# ML estimates for materials that may not exist

[ML-r2SCAN+rVV10] Mg5CrS6(001) slab (space group C2/m): surface energy = 0.8 J/m2
[ML-r2SCAN+rVV10] SiO(TeO3) (space group Pnma), (001) surface plane: surface energy = 0.5 J/m2
[ML-r2SCAN meta-GGA] ZnAu2WRe5(110) slab (space group C222_1): surface energy = 2.2 J/m2
[ML-r2SCAN meta-GGA] GdVB4(201) slab (space group Pbam): surface energy = 2.5 J/m2
[ML-r2SCAN meta-GGA] GaAlBi2(201) slab (space group P-4m2): surface energy = 0.5 J/m2
[ML-r2SCAN meta-GGA] MgCd2O3(100) slab (space group Aea2): surface energy = 1.0 J/m2
[ML-r2SCAN meta-GGA] Ca3Zr2Cu6O17(023) slab (space group Cmcm): surface energy = 1.0 J/m2
[ML-r2SCAN meta-GGA] MgNiAl9(10-10) slab (space group P6_3/mmc): surface energy = 0.9 J/m2